Source of all values: a machine-learned model estimating the named method's output, not calculations or measurements. Some random noise has been added.

For Pd (001)/NbN (001) (rock salt type) with Si at a coverage of 3/4 ML between film and substrate (remark: not checked against measurements), the ML-predicted r²SCAN separation energy per unit area (after relaxation, impurity kept on the side that minimizes the energy) is 1.5 J/m².
According to ML-predicted r²SCAN, the interfacial work of separation for Cu (111) bonded to La₂SiO₅ (100) (X1 oxyorthosilicate type) with an amount of B equivalent to 0.17 ML in between (remark: not checked against measurements) equals about 0.8 J/m².
At the ML-predicted r²SCAN level, the relaxed adhesion energy (work per area to split the interface, minimized over which surface keeps the impurity) for Sb (0001) on AlN (112̄0) (wurtzite type) with B at 14.0 atoms per nm² trapped beneath the film (remark: not checked against measurements) is 0.02 J/m².
We report the ML-predicted r²SCAN relaxed work of adhesion for Au (001) on VB (111) (CrB type) with 7.6 atoms/nm² of S where the two meet (remark: not checked against measurements) as 0.4 J/m².
If you need the work of separation (relaxed separated slabs minus the joined interface, per unit area, with the impurity on its preferred side) for the Na (110)/N-terminated TaN (112̄1) (ε-TaN structure) stack with 7.6e14 atoms/cm² of Cl between the layers (remark: not checked against measurements), ML-predicted r²SCAN gives about 1.31 J/m².
We report the ML-predicted r²SCAN relaxed separation energy per unit area for the Tl (0001)/KBr (001) (rock salt type) stack with O at a dose of 2.3e14 cm^-2 between the layers (remark: not checked against measurements) as 0.2 J/m².
Estimated relaxed work of separation (cost per unit area of detaching the film, with the impurity on the more favourable face) for the Os (0001)/Pt-terminated PtCoO₂ (0001) (delafossite type) junction incorporating 4.2 H atoms per square nanometre (remark: not checked against measurements) (ML-predicted r²SCAN): 4.3 J/m².
Note that the ML-predicted r²SCAN+rVV10 interfacial work of separation for the Rh (001)/Ga₂O₃ (100) (β-gallia structure) junction incorporating Zr impurities at 1.3e15 cm⁻² (remark: this method failed a lab check: a work of adhesion's change between two substrates) is 2.8 J/m².
ML-predicted r²SCAN puts the work of adhesion (energy per area to part the interface into relaxed surfaces, leaving the impurity where the energy is lower) for an overlayer of Pb (001) on YF₃ (001) (β-YF3 type) with Ti at 0.70 monolayer coverage at the buried interface (remark: not checked against measurements) at 0.7 J/m².
